Approximate values from a learned model (not first-principles results)

[ML-r2SCAN with HSE06 band edges] Ca5SeS4 (space group C2/m), F on Se's site (remark: further charges may be stable): charge-state transition level (+/0) referenced to the VBM = 3.18 eV
[ML-DFT-HSE06] zirconium(IV) fluoride (space group P21/c, #14), Nb incorporated on the Zr sublattice (remark: further charges may be stable): charge-state transition level (+/0) referenced to the VBM = 5.08 eV
[ML-r2SCAN+rVV10 with HSE06 band edges] BaSrZnTeO6 (space group F-43m, #216), O vacancy (remark: further charges may be stable): charge-state transition level (+/0) referenced to the VBM = 1.90 eV
[ML-DFT-HSE06] Cd4TeSe3 (space group Pmm2, #25), F incorporated on the Te sublattice (remark: further charges may be stable): charge-state transition level (+/0) referenced to the VBM = 1.30 eV
[ML-DD-RSH-CAM] LuScNiS2O2 (space group C2/c, #15), O vacancy (remark: further charges may be stable): charge-state transition level (+/0) referenced to the VBM = 2.18 eV
[ML-r2SCAN with HSE06 band edges] wurtz-stannite Li2CdGeS4, Cd antisite on the Li site (remark: further charges may be stable): charge-state transition level (+/0) referenced to the VBM = 3.14 eV
[ML-r2SCAN with HSE06 band edges] Rb3Ca2UTe6 (space group C2/m, #12), U vacancy (remark: further charges may be stable): charge-state transition level (+/0) referenced to the VBM = 0.64 eV
[ML-DD-RSH-CAM] Ag6Mo10O33 (space group P-1, #2), interstitial Ag (remark: further charges may be stable): charge-state transition level (+/0) referenced to the VBM = 3.34 eV